Estimates for ideal, clean interfaces

the cubic PdCu₃ (111)/cubic antiperovskite Na₃OCl (110) interface was studied in ML-r2SCAN+rVV10 (remark: this method failed a lab check: work of separation), where its work of separation (WoS) equals 0.72 J m⁻².

the t-HfO₂ (001)/monoclinic SrBi₂O₄ (100) interface was studied in ML-r2SCAN+rVV10, where its work of separation (WoS) equals 0.61 J m⁻².

the hexagonal tungsten diboride (0001)/cubic vanadium nitride (100) interface was studied in ML-r2SCAN+rVV10, where its work of separation (WoS) equals 3.36 J m⁻².

Within ML-r2SCAN+rVV10, palladium (111) on an Al-ended vanadium aluminum carbide (0001) (211 MAX type) substrate (remark: this method has passed no lab check, and failed one on pairs that react) is found to have an interfacial cleavage energy of 4.93 J m⁻².

P63/mmc Ta2AlC(0001) on Pm-3m HoRh(110) was studied in ML-r2SCAN+rVV10, where its work of separation (WoS) equals 3.97 J m⁻².

Within ML-r2SCAN+rVV10, the cubic SrPd₂ (100)/AlB2-type ThNi₂ (101̄0) interface is found to have a work of separation (WoS) of 3.36 J m⁻².

Within ML-r2SCAN+rVV10, P63/mmc MnAs(10-10) on R-3m PdCoO2(01-12) is found to have a work of separation (WoS) of 1.44 J m⁻².

the cubic magnesium sulfide (100)/tetragonal tungsten trioxide (001) interface was studied in ML-r2SCAN+rVV10, where its work of separation (WoS) equals 0.55 J m⁻².